ML-r²SCAN predicts that LaYV9Ir2O10 (P-6m2) has a bulk modulus of 198 GPa. ML-r²SCAN+rVV10 gives CoPt2Te6 (P-31m) a bulk modulus of 55 GPa. ML-GGA-PBEsol gives La18Cr10Rh5 (Immm) a bulk modulus of 54 GPa. ML-r²SCAN+rVV10 predicts that orthorhombic HfOSe (Pnma) has a bulk modulus of 94 GPa. ML-r²SCAN gives rhombohedral Ni18Ag5Pd8Se26 (R-3) a bulk modulus of 92 GPa. ML-r²SCAN predicts that orthorhombic Y13CuGe3S8 (Pma2) has a bulk modulus of 83 GPa. ML-r²SCAN+rVV10 gives tetragonal MgNiIn4 (P4/mmm) a bulk modulus of 64 GPa. ML-r²SCAN+rVV10 gives BaMgGeS4 (Fdd2) a bulk modulus of 36 GPa.